Output of a DFT surrogate for real and hypothetical materials (not calculations):

Calculations on a (001)-oriented surface of C₈H₁₂ClCu (P1̄, #2) with ML-r2SCAN yield a valence band maximum below the vacuum level of 4.37 eV. With ML-r2SCAN, we obtain for the (13-3) surface of RbAsSe2 (Cc) a valence band maximum below the vacuum level of 4.63 eV. With ML-r2SCAN, we obtain for the (001) surface of CsBO2 (P41212) a valence band maximum below the vacuum level of 3.90 eV. Calculations on a (001)-oriented surface of Sr₄Sb₂O (P2₁/m, #11) with ML-r2SCAN+rVV10 yield a valence band maximum below the vacuum level of 2.94 eV. With ML-r2SCAN+rVV10, we obtain for a (011̄2)-oriented surface of Co₂TeO₆ (R3̄, #148) a valence band maximum below the vacuum level of 6.99 eV. Calculations on a (001)-oriented surface of SnPSe (Pnna, #52) with ML-r2SCAN+rVV10 yield a valence band maximum below the vacuum level of 5.91 eV. Calculations on the (010) surface of NaSn2P3 (Cc) with ML-r2SCAN yield a valence band maximum below the vacuum level of 4.96 eV. Calculations on a (011̄2)-oriented surface of BaCeSb₂ (R3̄m, #166) with ML-r2SCAN+D4 yield a valence band maximum below the vacuum level of 3.77 eV. With ML-r2SCAN, we obtain for a (001)-oriented surface of ScAl₃N₄ (Cm, #8) a valence band maximum below the vacuum level of 5.08 eV. Calculations on a (112̄3)-oriented surface of Ge₃₁As₁₂ (R32, #155) with ML-r2SCAN+rVV10 yield a valence band maximum below the vacuum level of 4.97 eV. With ML-r2SCAN+rVV10, we obtain for a (100)-oriented surface of SnBi₂Te₄ (C2/c, #15) a valence band maximum below the vacuum level of 4.89 eV. With ML-r2SCAN, we obtain for the (111) surface of KMoO2(SeO4)·H2O (P21/c) a valence band maximum below the vacuum level of 6.59 eV.